Machine-learning estimates, not calculations

Na(100)/Y₅Si₃(101̄0) by ML-predicted r2SCAN+rVV10 → work of interfacial separation 0.9 J/m²
Ta₂GaC(0001)/BiFeO₃(112̄0) by ML-predicted r2SCAN+rVV10 (remark: this method failed a lab check: work of separation) → work of interfacial separation 4 J/m²
Ru(0001)/Y₂BiO₂(101) by ML-predicted r2SCAN+rVV10 → work of interfacial separation 1.9 J/m²
Ta₃Al₂C(100)/hexagonal Co(101̄1) by ML-predicted r2SCAN+rVV10 → work of interfacial separation 4 J/m²
Pnma Cr3C(011) on P63/mmc Nb2AlC(0001) by ML-predicted r2SCAN+rVV10 → work of interfacial separation 5.3 J/m²
ZrMo₂(111)/TbMg(111) by ML-predicted r2SCAN+rVV10 → work of interfacial separation 3.7 J/m²
TbZn(110)/CoSn₂(101) by ML-predicted r2SCAN+rVV10 → work of interfacial separation 2.1 J/m²
AgBr(110)/InGaP₂(112) [zincblende (110)] by ML-predicted r2SCAN+rVV10 → work of interfacial separation 1.2 J/m²
NdHg(110)/InS(010) by ML-predicted r2SCAN+rVV10 (remark: this method failed a lab check: work of separation) → work of interfacial separation 1.8 J/m²
Au(001) on ZnO(10−10) (wurtzite structure) by ML-predicted r2SCAN+rVV10 (remark: this method failed a lab check: a work of adhesion's change between two substrates) → work of separation (WoS) 1.3 J/m²
Cu(100)/BaMg₂Bi₂(0001) by ML-predicted r2SCAN+rVV10 (remark: this method failed a lab check: work of separation) → work of interfacial separation 1.6 J/m²
LuS(100)/PbClF(001) by ML-predicted r2SCAN+rVV10 (remark: this method failed a lab check: work of separation) → work of interfacial separation 0.6 J/m²
I4/mcm Pt3Ge(101) on P63/mmc Be(10-11) by ML-predicted r2SCAN+rVV10 → work of interfacial separation 3.9 J/m²
Pd(001) on TiSi-ended Ti5Si3(0001) (Mn5Si3 structure) by ML-predicted r2SCAN+rVV10 (remark: this method has passed no lab check, and failed one on pairs that react) → work of separation (WoS) 4.4 J/m²
PtSe₂(0001)/InGaO₃(101̄2) by ML-predicted r2SCAN+rVV10 (remark: this method failed a lab check: work of separation) → work of interfacial separation 0.4 J/m²
P63/mmc Pm(0001) on P6/mmm YCu5(0001) by ML-predicted r2SCAN+rVV10 → work of interfacial separation 2.8 J/m²
P63/mmc Ho(0001) on Pnma BaCO3(001) by ML-predicted r2SCAN+rVV10 (remark: this method failed a lab check: work of separation) → work of interfacial separation 1 J/m²
Pbcn AlTaO4(010) on Fm-3m Rb2O(110) by ML-predicted r2SCAN+rVV10 → work of interfacial separation 1.6 J/m²
β-W(111)/TiGa₃(101) by ML-predicted r2SCAN+rVV10 → work of interfacial separation 4.7 J/m²
P4/mmm FeNi(100) on Pm-3m TbMg(111) by ML-predicted r2SCAN+rVV10 → work of interfacial separation 3.2 J/m²
α-W(100)/HfRu(110) by ML-predicted r2SCAN+rVV10 → work of interfacial separation 5.3 J/m²
MgF₂(101)/Li₂Te(111) by ML-predicted r2SCAN+rVV10 → work of interfacial separation 0.4 J/m²
Nb₃Au(100)/ScS(100) by ML-predicted r2SCAN+rVV10 → work of interfacial separation 2.1 J/m²
Ti₃B₄(001)/BaTe(100) by ML-predicted r2SCAN+rVV10 (remark: this method failed a lab check: work of separation) → work of interfacial separation 0.9 J/m²